Machine-learning estimates, not calculations

At the surrogate r2SCAN+rVV10 level, Fm-3m Pt(110) on P63/mmc InSe(0001) (remark: this method failed a lab check: work of separation) shows a work per unit area to separate the interface into two free surfaces of 1.27 J m⁻². At the surrogate r2SCAN+rVV10 level, a film of Ag(111) [Fm-3m] on LaCuO2(01-12) [R-3m] (remark: this method failed a lab check: work of separation) shows a work per unit area to separate the interface into two free surfaces of 0.85 J m⁻². According to surrogate r2SCAN+rVV10, a film of Ga2O3(01-12) [R-3c] on YScO3(110) [Pnma] has a work per unit area to separate the interface into two free surfaces of 2.18 J m⁻². At the surrogate r2SCAN+rVV10 level, a film of ZrO2(001) [P42/nmc] on Ca2Ge(100) [Pnma] shows a work per unit area to separate the interface into two free surfaces of 1.31 J m⁻².